Calculated results with some random noise added

We ran approximate HSE on O replacing As adjacent to H in an interstitial position in cubic GaAs and found that its E$_{c}$ − ε(0/2+) is 0.85 eV.